Estimated by a model fitted to DFT

Compound & Method & Remark & Result \\
\hline
Ca(001) bonded to SiC(110) (zinc blende structure) & surrogate r²SCAN+rVV10 & this method failed its lab check & work of interfacial separation per unit area 2.18 J/m^2 \\
P42/mnm TaO2(101) on P-6m2 ZrTe(10-11) & surrogate r²SCAN+rVV10 & - & interface separation energy 2.18 J/m^2 \\
fcc Al(100) grown on fcc Ag(110) & surrogate r²SCAN+rVV10 & - & interface separation energy 2.03 J/m^2 \\
orthorhombic AgCuS(100) grown on tetragonal CsN$_3$(100) & surrogate r²SCAN+rVV10 & - & interface separation energy 0.4 J/m^2 \\
hexagonal Mg(0001) grown on fcc Ni(111) & surrogate r²SCAN+rVV10 & - & interface separation energy 2.93 J/m^2 \\
pyrite-type RuSe$_2$(100) grown on tetragonal InGaAs$_2$(100) [zincblende (110)] & surrogate r²SCAN+rVV10 & - & interface separation energy 1.07 J/m^2 \\
bcc Nb(110) grown on TaN(10-10) [P-62m] & surrogate r²SCAN+rVV10 & - & interface separation energy 5.1 J/m^2 \\
trigonal MgAl$_2$C$_2$(10-11) grown on orthorhombic Ag$_3$PS$_4$(100) & surrogate r²SCAN+rVV10 & - & interface separation energy 1.18 J/m^2 \\
hexagonal SrAs(10-10) grown on tetragonal PbClF(001) & surrogate r²SCAN+rVV10 & - & interface separation energy 0.84 J/m^2 \\
Pm-3m ErMg(111) on R-3m LiRhO2(0001) & surrogate r²SCAN+rVV10 & this method failed a lab check: work of separation & interface separation energy 2.81 J/m^2 \\
cubic TaN(100) grown on hexagonal NiSb(10-10) & surrogate r²SCAN+rVV10 & - & interface separation energy 1.43 J/m^2 \\
Fm-3m Rh(110) on C2/m NbSb2(10-1) & surrogate r²SCAN+rVV10 & - & interface separation energy 3.37 J/m^2 \\
fcc Au(111) grown on cubic LaCd(110) & surrogate r²SCAN+rVV10 & - & interface separation energy 2.79 J/m^2 \\
α-Pt$_2$Si(101) grown on cubic ZrRu(111) & surrogate r²SCAN+rVV10 & - & interface separation energy 3.57 J/m^2 \\
tetragonal SrMoO$_4$(001) grown on rhombohedral SrCeN$_2$(10-14) & surrogate r²SCAN+rVV10 & - & interface separation energy 1.01 J/m^2 \\
β-Ta$_2$N(0001) grown on rhombohedral PtTe(0001) & surrogate r²SCAN+rVV10 & - & interface separation energy 2.47 J/m^2 \\
orthorhombic NiGe(101) grown on CsCl-type SmRh(110) & surrogate r²SCAN+rVV10 & - & interface separation energy 2.8 J/m^2 \\
ε-GaSe(0001) grown on orthorhombic InGaN$_2$(110) [wurtzite (10-10)] & surrogate r²SCAN+rVV10 & - & interface separation energy 0.44 J/m^2 \\
R-3m RbLuO2(10-14) on P-3m1 La2O3(0001) & surrogate r²SCAN+rVV10 & - & interface separation energy 0.97 J/m^2 \\
Al3Sc(111) on Mo5Si3(101) (W5Si3 structure) & surrogate r²SCAN+rVV10 & this method has passed no lab check, and failed one on pairs that react & work of interfacial separation per unit area 3.36 J/m^2 \\
hexagonal Tc(0001) grown on cubic GeTe(111) & surrogate r²SCAN+rVV10 & this method failed a lab check: work of separation & interface separation energy 2.37 J/m^2 \\
CuAu(101) bonded to Mo-ended MoB$_2$(0001) (rhombohedral MoB$_2$ type) & surrogate r²SCAN+rVV10 & this method has passed no lab check, and failed one on pairs that react & work of interfacial separation per unit area 3.72 J/m^2 \\
Pmc21 AlInN2(100) [wurtzite (11-20)] on Fm-3m CsF(110) & surrogate r²SCAN+rVV10 & - & interface separation energy 0.86 J/m^2 \\
Fm-3m HfN(100) on Pnma LaBO3(101) & surrogate r²SCAN+rVV10 & this method failed a lab check: work of separation & interface separation energy 1.24 J/m^2 \\